| formula | symmetry | functional | remark | result |
|---|---|---|---|---|
| Sm4H8I3ClO8 | Pnma | ML-r2SCAN | - | frequency of the strongest IR mode 1638 cm^-1 |
| MgPd2 | R-3m | ML-r2SCAN | - | interband ε2 at 1.25 eV 27.3 |
| Ba10H16CoO10 | P-1 | ML-HSE06 | - | birefringence 0.014 |
| Ba2CuSi2O7 | P-421m | ML-r2SCAN and HSE06 | - | ionic dielectric constant ε_ion 5.9 |
| Fe3AlS | R-3m | ML-r2SCAN | - | worst-axis ρ0λ 101 ×10⁻¹⁶ Ω m² |
| Ga2O3(0001) (corundum structure)/TiAl(101) interface | - | ML-r2SCAN+rVV10 | this method failed a lab check | metal–substrate work of adhesion Wa (not exceeding 2σ_metal) 2.01 J m-2 |
| ZnCu3Te3 | R-3 | ML-r2SCAN | - | spin-orbit-corrected cohesive energy E_coh 2.82 eV atom⁻¹ |
| SrLaCrO4 | I4mm | ML-r2SCAN+U | - | ratio of bulk to shear moduli (K/G) 1.76 |
| Ca2MnNbS6 | P21/m | ML-r2SCAN+U | - | magnetic transition temperature (MFA) 120 K |
| CuTe (cupric telluride) | C2/m | ML-r2SCAN+rVV10 | - | lattice vibrational free energy at 298 K -52 meV/atom |
| NiAu2F8 | P21/c | ML-r2SCAN | - | single-crystal elastic constant C66 17.6 GPa |
| Sr6Nb4O15 | C2/c | ML-r2SCAN | - | D_calc 5.45 g/cm³ |
| Cmcm TiSi2(010)/P42/mnm MgF2(100) interface | - | ML-r2SCAN+rVV10 with HSE06 band edges | this method failed a lab check | EF − Ev at the interface 7.61 eV |
| Im-3m Na(110) on P4mm BaTiO3(100) | - | ML-r2SCAN+rVV10 | - | shortest interfacial contact distance 2.36 Å |
| Ba2CuSn7 | P4mm | ML-r2SCAN | - | interband ε2 at 3 eV 15.0 |
| Na3TeO4Cl | P4/nmm | ML-HSE06 | - | reflectivity below the band gap 0.0520 |